Surrogate-model predictions

TiNiSn (110)/Gd2Sn2O7 (110) was studied in ML-r²SCAN+rVV10, where its work of interfacial separation equals 1.69 J/m2.

Within ML-r²SCAN+rVV10, SmRh (111)/AlSb (111)B (remark: this method failed a lab check: work of separation) is found to have a work of interfacial separation of 2.52 J/m2.

HfC (100)/KPrO2 (10-14) was studied in ML-r²SCAN+rVV10 (remark: this method failed a lab check: work of separation), where its work of interfacial separation equals 0.72 J/m2.

Within ML-r²SCAN+rVV10, Cr2AlC (0001)/InAs (111)A (remark: this method failed a lab check: work of separation) is found to have a work of interfacial separation of 2.98 J/m2.

TaSe3 (10-1)/LiC (011) was studied in ML-r²SCAN+rVV10 (remark: this method failed a lab check: work of separation), where its work of interfacial separation equals 0.29 J/m2.

Within ML-r²SCAN+rVV10, P-3m1 ZrSe2(0001) on Fm-3m Cs2PbCl6(111) is found to have a work of interfacial separation of 0.22 J/m2.

Ru (10-11)/NbRu (101) was studied in ML-r²SCAN+rVV10, where its work of interfacial separation equals 5.98 J/m2.

Within ML-r²SCAN+rVV10, Fm-3m La(111) on Fm-3m Th(111) is found to have a work of interfacial separation of 1.94 J/m2.

Within ML-r²SCAN+rVV10, the Li (110)/Ta-terminated TaN (10−12) (tungsten carbide structure) interface (remark: this method has passed no lab check, and failed one on pairs that react) is found to have a work of separation (WoS) of 2.22 J/m2.

BaSnO3 (100)/Ag2O (100) was studied in ML-r²SCAN+rVV10, where its work of interfacial separation equals 1.86 J/m2.

Within ML-r²SCAN+rVV10, the Sb (0001)/WSi2 (101) (molybdenum disilicide structure) interface (remark: this method has passed no lab check, and failed one on pairs that react) is found to have a work of separation (WoS) of 1.19 J/m2.

Ru7B3 (10-10)/GaF3 (10-14) was studied in ML-r²SCAN+rVV10 (remark: this method failed a lab check: work of separation), where its work of interfacial separation equals 1.2 J/m2.

Within ML-r²SCAN+rVV10, Ni3B (010)/TiTc (111) is found to have a work of interfacial separation of 5.08 J/m2.

Within ML-r²SCAN+rVV10, Pnma TiSi(001) on Pm-3m Fe4N(110) is found to have a work of interfacial separation of 3.46 J/m2.

Within ML-r²SCAN+rVV10, YB4 (001)/BaGeF6 (10-10) (remark: this method failed a lab check: work of separation) is found to have a work of interfacial separation of 1.86 J/m2.

Er (10-10)/SrHg (100) was studied in ML-r²SCAN+rVV10, where its work of interfacial separation equals 1.9 J/m2.

Co2FeAl (111)/TaAs (103) was studied in ML-r²SCAN+rVV10, where its work of interfacial separation equals 3.3 J/m2.

Within ML-r²SCAN+rVV10, BaMoO3 (110)/K2PdCl6 (110) (remark: this method failed a lab check: work of separation) is found to have a work of interfacial separation of 1.56 J/m2.

P63/mmc Ti2AlN(0001) on Pnma SrH2(001) was studied in ML-r²SCAN+rVV10 (remark: this method failed a lab check: work of separation), where its work of interfacial separation equals 1.73 J/m2.

FeNi (101)/MgTiO3 (0001) was studied in ML-r²SCAN+rVV10 (remark: this method failed a lab check: work of separation), where its work of interfacial separation equals 1.32 J/m2.

Cmce KO(110) on Fm-3m CaO(100) was studied in ML-r²SCAN+rVV10, where its work of interfacial separation equals 0.4 J/m2.

Fm-3m Co2FeAl(110) on Pm-3n V3Si(110) was studied in ML-r²SCAN+rVV10, where its work of interfacial separation equals 4.51 J/m2.

P63/mmc Mg(0001) on P63/mmc NiSb(10-11) was studied in ML-r²SCAN+rVV10, where its work of interfacial separation equals 1.98 J/m2.

Cu3Al (021)/Cs2S (001) was studied in ML-r²SCAN+rVV10 (remark: this method failed a lab check: work of separation), where its work of interfacial separation equals 0.78 J/m2.